SrSnS3 (space group R-3) | ML-r²SCAN+rVV10 | electron effective mass m*: 0.6 m₀
MgHfN2 (space group I41/amd) | ML-r²SCAN | electron effective mass m*: 0.3 m₀
Fe4Mo2O17Rb3W2 (space group #2) | ML-r²SCAN+U | electron effective mass m*: 8 m₀
F8Sr2TlY (space group #62) | ML-r²SCAN+rVV10 | electron effective mass m*: 1.2 m₀
ordered Cs0.5K0.5ClO4 (space group #166) | ML-r²SCAN | electron effective mass m*: 0.6 m₀
CsZnPH4Br4 (space group P21/c) | ML-r²SCAN+rVV10 | electron effective mass m*: 0.5 m₀
RbScGeS3 (space group Cmm2) | ML-r²SCAN+rVV10 | electron effective mass m*: 0.6 m₀
fangite (AsS4Tl3) | ML-r²SCAN | electron effective mass m*: 0.8 m₀
C22H20Ru2Br6N4O6S2 (space group P-1) | ML-r²SCAN+rVV10 | electron effective mass m*: 11 m₀
CaGe7P12 (space group R-3) | ML-r²SCAN | electron effective mass m*: 0.8 m₀
Ag3Sc2Te6Y (space group #113) | ML-r²SCAN+rVV10 | electron effective mass m*: 0.9 m₀
silver bismuth telluride (AgBiTe2) (space group #164) | ML-r²SCAN+rVV10 | electron effective mass m*: 0.16 m₀
Zn3Ga3TaSi2O14 (space group P321) | ML-r²SCAN | electron effective mass m*: 0.4 m₀
FeGaO4Zn (space group #74) | ML-r²SCAN+U | electron effective mass m*: 4 m₀
SrCa3La8Pd4O20 (space group P-1) | ML-r²SCAN | electron effective mass m*: 2.7 m₀
GeMoO4 (space group #109) | ML-HSE | electron effective mass m*: 0.9 m₀